- I-42d ZnSnAs2(100) on I-42m Cu2WS4(001): ML-r2SCAN+rVV10 (remark: this method failed a lab check) ideal work of separation 0.26 J/m^2
- orthorhombic Ti3Pd4Zn4(105) surface [Immm]: ML-r2SCAN electron work function 4.37 eV
- monoclinic H38Pb5C15N2O2 [P21]: ML-r2SCAN+rVV10 m_h* 1.86 mₑ
- a-ITO (Sn:In = 81:19): ML-r2SCAN+rVV10 (remark: a learned potential made the glass) tensile modulus 126 GPa
- orthorhombic SrLaPt10 [Pmmm]: ML-r2SCAN plasma frequency ω_p 4.78 eV
- tetragonal LaPt2B2C [I4/mmm]: ML-r2SCAN plasma frequency ω_p 4.95 eV
- amorphous Fe79Co13B8: ML-r2SCAN (remark: a learned potential made the glass) energy of formation from the elements 0.08 eV/atom
- orthorhombic YCo2Sn [Pmma], migration of the Co vacancy, path: the easiest: ML-r2SCAN on a learned potential's paths activation energy for migration 1.26 eV
- CaZnSeTe [R3m]: ML-HSE06+D3 predicted E_gap 2.33 eV
- PrH2(111) on BaZnF4(010): ML-r2SCAN+rVV10 with HSE06 band edges (remark: this method failed a lab check; 4f levels left out) electron Schottky barrier 0.33 eV
- rhombohedral Ca4MnHf3N8 [R-3m]: ML-r2SCAN predicted E_gap 0.33 eV
- a-Hf21.3Al8.8Y7.2Sc2.8O37.7N22.1: ML-r2SCAN (remark: a learned potential made the glass) static dielectric constant 19.7
- K2MgZnP2O8 [Pna21], temperature: 300: ML-r2SCAN isotopically pure average lattice thermal conductivity at 300 K (r2SCAN, BTE) 0.78 W/m-K
- orthorhombic NbSbO4 [Pna21], W_Nb: ML-r2SCAN with HSE06 band edges (remark: further charges may be stable) (0/+1) CTL above the VBM 2.95 eV
- monoclinic LiGd4H3Br8(10-1) surface [Pm]: ML-r2SCAN ionization potential 3.90 eV
- Pd host with Nb solute at T = 650 K: ML-r2SCAN Gibbs free energy of grain boundary segregation -0.09 eV
- PdRu [P4/mmm], Pd and Ru on each other's sites, charge: 0: ML-r2SCAN ΔE for site exchange of a nearby atom pair 0.02 eV
- trigonal Sc3In3Se4S2 [P-3m1]: ML-r2SCAN G 25.7 GPa
- Al2SiS [I-42d], Ti on Al's site: ML-HSE06 (remark: further charges may be stable) acceptor ionization energy (-1/0) 1.72 eV
- CdTe/Cd0.625Hg0.375Te heterojunction on a (001) Hg0.375Cd0.625Te substrate: ML-HSE06+SOC (remark: this method failed a lab check) VBM of CdTe relative to Hg0.375Cd0.625Te -0.21 eV
- tetragonal CdSnP2 [I-42d], Sn_i: ML-r2SCAN with HSE06 band edges (remark: further charges may be stable) (0/+1) CTL above the VBM 1.02 eV
- a-Si23.8Ta6.6Y4.5O53.4N11.7: ML-r2SCAN (remark: a learned potential made the glass) form. energy -2.63 eV/atom
- Pt [Fm-3m], dilute Y solute: ML-r2SCAN heat of solution ΔH_sol from the pure element -3.85 eV
- orthorhombic LuAgTe2 [P212121]: ML-r2SCAN electron effective mass 0.70 mₑ
- orthorhombic Zr5Pt2Cu3In3Sn2(010) surface [Imm2]: ML-r2SCAN surface energy per unit area 1.75 J/m^2
- TiAlN2(001) [rock salt (100)] on AlN(10-10): ML-r2SCAN+rVV10 with HSE06 band edges (remark: this method failed a lab check) electron Schottky barrier 2.11 eV
- a-Si0.796C0.204:H (51 at.% H, mass density 2.251 g cm⁻³): ML-r2SCAN+rVV10 (remark: a learned potential made the glass) tensile modulus 99 GPa
- monoclinic SeBrCl3 [Cc]: ML-r2SCAN+rVV10 G 5.6 GPa
- Cd0.0625Mg0.9375Se0.5Te0.5/MgTe0.6875Se0.3125 heterojunction on a (001) GaSb substrate: ML-HSE06+SOC (remark: this method failed a lab check) VBM of Cd0.0625Mg0.9375Se0.5Te0.5 relative to MgSe0.3125Te0.6875 -0.18 eV
- rhombohedral Sb3SiSe6 [R3]: ML-r2SCAN G 5.8 GPa
- VRh2Ni [R-3m], (10-14) surface: ML-BEEF-vdW, on RPBE's structures E_ads(H) from BEEF-vdW -0.61 eV
- cubic Ti3B(100) surface [Fm-3m]: ML-r2SCAN electron work function 3.66 eV